Within ML-DFT (r2SCAN), La4SbNbSe2 (#10) is found to have a C13 of 49 GPa.
Within ML-DFT (r2SCAN), RbZr2CuAg2Se6 (#9) is found to have a C13 of 25 GPa.
Within ML-DFT (r2SCAN), Sc3HfPt4 (P4/mmm) is found to have a C13 of 135 GPa.
Within ML-DFT (r2SCAN), Cu4Au4In (#139) is found to have a C13 of 136 GPa.
CuZn4Se5 (#82) was studied in ML-r²SCAN+rVV10 and r²SCAN, where its C13 equals 57 GPa.
Within ML-r²SCAN+U, Sr3Mg3As6O22 (#174) is found to have a C13 of 48 GPa.
Ba2Au4AlGe3 (#115) was studied in ML-DFT (r2SCAN), where its C13 equals 62 GPa.
Within ML-r²SCAN+U, Al3CrO6 (#146) is found to have a C13 of 139 GPa.
NbMo4 (#166) was studied in ML-DFT (r2SCAN), where its C13 equals 174 GPa.
Within ML-r²SCAN+U, BaAg2NiF6 (#14) is found to have a C13 of 53 GPa.
Ba3Cu4Ge4 (Immm) was studied in ML-DFT (r2SCAN), where its C13 equals 42 GPa.
Within ML-DFT (r2SCAN), ScNbSe2 (#187) is found to have a C13 of 74 GPa.
Ca5Au2Si (#140) was studied in ML-DFT (r2SCAN), where its C13 equals 32 GPa.
Ca3Al2Ge4 (#12) was studied in ML-DFT (r2SCAN), where its C13 equals 26 GPa.
Cu2TlAlBr4 (#139) was studied in ML-DFT (r2SCAN), where its C13 equals 17 GPa.
Fr2BaV4O12 (#125) was studied in ML-DFT (r2SCAN), where its C13 equals 23 GPa.